Surrogate-model predictions

Interstitial lithium adjacent to interstitial chromium in beta-gallium sesquioxide was studied in surrogate HSE06 (remark: shallow levels aren't counted), where its transition level ε(3+/2+) measured from the VBM equals 2.45 eV. Within ML-HSE06, substitutional sulfur on the arsenic site adjacent to substitutional phosphorus on the arsenic site in zinc-blende aluminium arsenide is found to have a complex binding energy (Fermi level in the middle of the gap, positive if bound) of 0.01 eV.